Estimated by a model fitted to DFT

monoclinic HfO2, substitutional Br on the O site directly beside an interstitial Cu atom; surrogate HSE06; binding energy for E_F pinned at the host's own trapped hole's level: -1.54 eV